Bi2Al8O15 (C2/c) was studied in ML-r2SCAN shifted to the HSE06 gap, where its refractive index at 589 nm (along c) equals 1.94.
Ba3Sr5Te8O24 (P222) was studied in ML-r2SCAN+U shifted to the HSE06 gap, where its refractive index at 589 nm (along c) equals 1.97.